Within ML-DFT-r2SCAN, Ir₂Si on top of InGaP₂(001) is found to have an interface energy of 0.73 J/m².
Within ML-DFT-r2SCAN, Mo₂C on top of ZnO(000-1) is found to have an interface energy of 0.25 J/m².
A neutral O vacancy defect in ordered AgGa₀.₅Al₀.₅O₂ (C2/m) (O-rich) was studied in ML-DFT-r2SCAN, where its formation energy equals 4.24 eV.
Within ML-r2SCAN+U, Sr₃Zr₂SiO₉ (C2/m) is found to have a bulk modulus of 169 GPa.
Within ML-DFT-r2SCAN, VSb₂ on top of CdTe(110) is found to have an interface energy of 0.74 J/m².
Within ML-DFT-r2SCAN, FeBi₂ZrO₆ (iron bismuth zirconium oxide) (R3) is found to have a hole mass of 15.5 m_e.
Within ML-r2SCAN+rVV10 with HSE06 band edges, monoclinic Y₂MoO₆(100) deposited on kesterite Cu₂ZnSnS₄(100) is found to have a valence offset (film less substrate) of -1.68 eV.
Within ML-r2SCAN+rVV10 with HSE06 band edges, the hexagonal SrPd₅(10-10)/SnSe(010) (Cmcm) interface (remark: this method failed a lab check) is found to have an electron barrier of 0.13 eV.
CaAl₂(SeO₃)₄ (P-1) was studied in ML-DFT-r2SCAN, where its predicted band gap equals 4.75 eV.
Cs₂PrTe₂Br (P-3m1) was studied in ML-r2SCAN+rVV10, without spin-orbit coupling, averaged at 300 K, over all directions, where its mean hole mass equals 0.78 mₑ.
Zr₃Rh₉Sn₃Si₂ (zirconium rhodium tin silicide) (P-62m) was studied in ML-DFT-r2SCAN, where its shear modulus equals 81 GPa.
Within ML-r2SCAN with HSE06's shift, Si₃₁.₃Zn₅.₁O₅₅.₃N₈.₃ glass (remark: a learned potential made the glass; this method failed a lab check) is found to have a predicted Tauc gap of 5.21 eV.
intermetallic ThGa₄ (Imma) was studied in ML-DFT-r2SCAN, where its plasma frequency equals 4.28 eV.
Within ML-DFT-r2SCAN, the (01-1) face of Hf₃Ge₆S₄O₈ (P-1) is found to have an ionization energy of 5.35 eV.
Within ML-DFT-r2SCAN, NaTm(SO₃)Cl₂ (P2₁/c) is found to have a formation energy of -2.37 eV/atom.
Within ML-GW (G0W0 from r2SCAN), AgInSeS (I2₁2₁2₁) is found to have a predicted band gap of 1.25 eV.
Ag₂Ga₂OS₃ (Pca2₁) was studied in ML-DFT-r2SCAN, where its static dielectric constant equals 9.6.
Within ML-DFT-r2SCAN, Mo₃B (molybdenum boride) (Amm2) is found to have a formation energy of -0.20 eV/atom.
Within ML-DFT-r2SCAN, a neutral Y vacancy in SrY2F8 (C2/m) (Y-rich) is found to have a formation energy of 16.49 eV.
Within ML-DFT-r2SCAN, Ti₃Cd₉Te₁₀O₅ (C2/c) is found to have a formation energy of -1.13 eV/atom.
The (001) face of intermetallic Cs₅Ga₃ (P-4b2) was studied in ML-DFT-r2SCAN, where its surface energy equals 0.09 J/m2.
Within ML-DFT-HSE06, Cs8Co5O2H2F30 (P-1) is found to have a predicted band gap of 2.02 eV.
Cd4Cu2Sn3F24 (C2/m) was studied in ML-r2SCAN and r2SCAN+rVV10, where its static dielectric constant equals 6.48.
arsenic-tellurium-selenium glass (9 at.% As, 51 at.% Te and 40 at.% Se) was studied in ML-r2SCAN+D3 (remark: a learned potential made the glass), where its predicted gap without tail states equals 1.06 eV.